CaO2 [C2/c], Ir on O's site | ML-DD-RSH-CAM (remark: further charges may be stable) | transition level above valence band (0/-1): 4.94 eV
tin disulfide [R-3m, #166], substitutional vanadium on the S site | ML-HSE (remark: further charges may be stable) | transition level above valence band (0/-1): 1.91 eV
Ca2OTe [P4/nmm, #129], interstitial Te | ML-r²SCAN+rVV10 with HSE06 band edges (remark: further charges may be stable) | transition level above valence band (0/-1): 2.15 eV
BiSnSbO6 [P-31c, #163], substitutional Ni on the Sn site | ML-DD-RSH-CAM (remark: further charges may be stable) | transition level above valence band (0/-1): 0.98 eV
strontium bismuth tantalate [Cmc2_1, #36], substitutional Mn on the Ta site | ML-HSE (remark: further charges may be stable) | transition level above valence band (0/-1): 0.36 eV
WMoO2Se2 [P-6m2, #187], Mo-site vacancy | ML-HSE (remark: further charges may be stable) | transition level above valence band (0/-1): 0.61 eV
InFeAlN3 [Imm2, #44], substitutional Ni on the Fe site | ML-r²SCAN+rVV10 with HSE06 band edges (remark: further charges may be stable) | transition level above valence band (0/-1): 1.62 eV
BiVO4 [Pbcn], V on Bi's site | ML-DD-RSH-CAM (remark: further charges may be stable) | transition level above valence band (0/-1): 3.02 eV